Rough figures, taken from calculations and perturbed at random

Crystal & Space group & Case & Theory & Remark & Result \\
\hline
3C-SiC & - & nearest-neighbor pair of carbon substituting for silicon and substitutional boron on the silicon sublattice & approximate HSE06 & - & binding energy associated with B_Si(0) + C_Si(0) → B_Si–C_Si(0) 0.56 eV \\
monoclinic HfO2 & P21/c & complex of substitutional fluorine on the oxygen sublattice and a Zr_Hf substitution & approximate HSE06 & - & binding energy (positive if they attract) (F_O(0) + Zr_Hf(0) → F_O–Zr_Hf(0)) 0.58 eV \\
α-Al2O3 & R-3c & nearest-neighbour pair of Ga at a site normally held by Al and an interstitial O atom & approximate HSE06 & - & complex binding energy, Ga_Al(0) + O_i(+1) → Ga_Al–O_i(+1) 0.02 eV \\
wurtzite GaN & - & Be occupying one Ga site paired with P on the N sublattice at nearest-neighbour distance & approximate HSE06 & Be_Ga–P_N can rearrange into a lower defect & energy gain upon Be_Ga(-1) + P_N(0) → Be_Ga–P_N(-1) 0.58 eV \\